# Predictions of a model fitted to DFT for possibly hypothetical materials (not first-principles results)

monoclinic Cu2CdGeTeSe3 (space group Cm); ML-r2SCAN; largest longitudinal piezoelectric charge coefficient: 1.9 pC/N
AgMgAsSe3 (space group Cm); ML-r2SCAN+rVV10 and r2SCAN; largest longitudinal piezoelectric charge coefficient: 12.4 pC/N
Ba2TiOF6 (space group Cc); ML-r2SCAN; largest longitudinal piezoelectric charge coefficient: 9.7 pC/N
monoclinic BaAl2O4 (space group C2); ML-r2SCAN; largest longitudinal piezoelectric charge coefficient: 9.6 pC/N